{"compound": "Hf3Ta on amorphous SiO2", "method": "ML-r2SCAN meta-GGA", "remark": "a learned potential made the glass", "unrelaxed interfacial separation energy per unit area [J/m2]": 3.4}
{"compound": "amorphous As29Sb18Se33S20", "method": "ML-r2SCAN+D3", "remark": "a learned potential made the glass", "energy of formation [eV/atom]": -0.1}
{"compound": "Cmc2₁ K₂Se₃(100)/Cmc2₁ Ge₂ON₂(100)", "method": "ML-r2SCAN+rVV10 with HSE06 band edges", "E_v(K₂Se₃) - E_v(Ge₂ON₂) [eV]": 2.0}
{"compound": "Cd₂InGaO₅", "space_group": "#194", "method": "ML-r2SCAN meta-GGA", "remark": "without LO-TO splitting", "ω_max(Γ) [cm^-1]": 675}
{"compound": "Fm3̄m Pb(100)/C2/m Ni₃Sn₄(100)", "method": "ML-r2SCAN+rVV10", "remark": "this method failed a lab check", "W_sep [J/m2]": 2.0}
{"compound": "TiN(001) coating on AlPO₄(101̄2)", "method": "ML-r2SCAN+rVV10 with HSE06 band edges", "Schottky barrier Φ_n [eV]": 1.6}
{"compound": "Mn₃VSe₄(331) slab", "space_group": "#215", "method": "ML-r2SCAN+rVV10", "ionization potential [eV]": 5.0}
{"compound": "CdZn₄Se₄S", "space_group": "#44", "system": "Hᵢ, Δμ at the growth limit of lowest defect ΔH_f", "method": "ML-r2SCAN with HSE06 band edges", "remark": "further charges may be stable", "formation energy with the Fermi level at midgap [eV]": 1.8}